Rough figures, taken from calculations and perturbed at random

{"compound": "BeO", "space_group": "P63mc", "system": "Zr in interstitial configuration carrying total charge +2, wurtzite", "method": "approximate r2SCAN", "remark": "If the spin changes on the way, to 2 unpaired electrons, the barrier in r2SCAN could be as low as 1.98 eV", "hopping barrier for long-range diffusion (within the (0 0 1) plane) [eV]": 2.1}
{"compound": "HfO2", "space_group": "P21/c", "system": "migration of interstitial Ag, monoclinic, charge +1", "method": "approximate r2SCAN", "migration energy (in all three dimensions) [eV]": 2.37}
{"compound": "4H-SiC", "system": "S interstitial in the 0 charge state", "method": "approximate r2SCAN", "migration energy (within the (0 0 1) plane) [eV]": 0.85}
{"compound": "Y2O3", "system": "Mn in interstitial configuration in the +3 charge state, bixbyite, unpaired electrons: 4", "method": "approximate r2SCAN", "remark": "r2SCAN's barrier changed by -0.33 eV from the smaller supercell to the larger, so it may not be converged in the cell's size", "kinetic barrier to long-range diffusion (in all three dimensions) [eV]": 1.26}
{"compound": "BAs", "system": "Mg(i) carrying total charge +2, zinc-blende", "method": "approximate r2SCAN", "long-range migration barrier (in all three dimensions) [eV]": 1.55}